ML estimates for known or invented materials (not simulated directly).

amorphous Ti₀.₈Sc₀.₂O₂/GaN insulator-semiconductor interface / ML-r2SCAN with hybrid band edges (remark: a learned potential made the glass; this method failed a lab check) / electron barrier 0.8 eV
amorphous Y0.9Ga0.1O1.5 on 3C-SiC / ML-r2SCAN with hybrid band edges (remark: a learned potential made the glass; this method failed a lab check) / electron barrier 2.6 eV
amorphous Y₀.₅Sr₀.₅O₀.₉₁N₀.₂₃/InGaAs₂ insulator-semiconductor interface / ML-r2SCAN with hybrid band edges (remark: a learned potential made the glass; this method failed a lab check) / electron barrier 1.7 eV
amorphous La₂O₃/Ge insulator-semiconductor interface / ML-r2SCAN with hybrid band edges (remark: a learned potential made the glass; this method failed a lab check) / electron barrier 2.7 eV
amorphous TmNdO₃/GaN insulator-semiconductor interface / ML-r2SCAN with hybrid band edges (remark: a learned potential made the glass; this method failed a lab check; 4f levels left out) / electron barrier 1.4 eV
amorphous Y₀.₉Ti₀.₁O₁.₅₅/1L MoTe₂ insulator-semiconductor interface / ML-r2SCAN with hybrid band edges (remark: a learned potential made the glass; this method failed a lab check) / electron barrier 2.8 eV
amorphous Nb₀.₅Si₀.₅O₁.₃₇N₀.₅₉/GaN insulator-semiconductor interface / ML-r2SCAN with hybrid band edges (remark: a learned potential made the glass; this method failed a lab check) / electron barrier 0.9 eV
amorphous Be0.9Ba0.1O0.86N0.1 on 4H-SiC / ML-r2SCAN with hybrid band edges (remark: a learned potential made the glass; this method failed a lab check) / electron barrier 1.5 eV